Estimates for ideal, clean interfaces

[surrogate r²SCAN+rVV10] WSi2(110) (I4/mmm) on an Ac(111) (Fm-3m) substrate: work of separation = 2.75 J/m²
[surrogate r²SCAN+rVV10] YNi2(111) (Fd-3m) on an AlSb(111)B (F-43m) substrate (remark: this method failed a lab check: work of separation): work of separation = 3.08 J/m²
[surrogate r²SCAN+rVV10] CuTe(001) (Pmmn) on a MoSi2(001) (I4/mmm) substrate: work of separation = 0.73 J/m²
[surrogate r²SCAN+rVV10] LuRh2(100) (Fd-3m) on a VIr3(100) (Pm-3m) substrate: work of separation = 5.29 J/m²
[surrogate r²SCAN+rVV10] RhSi(100) (P2_13) on a TaGe2(10-10) (P6_222) substrate: work of separation = 2.7 J/m²
[surrogate r²SCAN+rVV10] Pt2Ge(10-11) (P-62m) on a TaN(100) (Fm-3m) substrate: work of separation = 2.54 J/m²
[surrogate r²SCAN+rVV10] Ru2B3(10-10) (P6_3/mmc) on a ZrH2(101) (I4/mmm) substrate: work of separation = 3.65 J/m²
[surrogate r²SCAN+rVV10] FePd(101) (P4/mmm) on an Y3Ge4(001) (Cmcm) substrate: work of separation = 2.55 J/m²
[surrogate r²SCAN+rVV10] Na2Se(111) (Fm-3m) on a RbHoSe2(10-14) (R-3m) substrate: work of separation = 0.42 J/m²
[surrogate r²SCAN+rVV10] Pnma PtGe(101) on I4/mmm OsAl2(101) (remark: this method failed a lab check: work of separation): work of separation = 3.08 J/m²
[surrogate r²SCAN+rVV10] Zr2Ni(101) (I4/mcm) on a Nb3Si(100) (P4_2/n) substrate: work of separation = 3.81 J/m²
[surrogate r²SCAN+rVV10] Pt(110) (Fm-3m) on a Sr2Ru3O10(100) (C2/m) substrate: work of separation = 1.86 J/m²